Calculated results with some random noise added

4H-carborundum (P6₃mc, #186), fluorine at an interstitial site next to silicon-site vanadium | approximate DFT-HSE06 | E_b (neutral defects, positive if bound): 2.43 eV
monoclinic HfO2 (P21/c), complex of Ti on the Hf site and Y replacing a Hf atom | approximate HSE06 | stabilization energy of the pair in Ti_Hf(0) + Y_Hf(0) → Ti_Hf–Y_Hf(0): 0.5 eV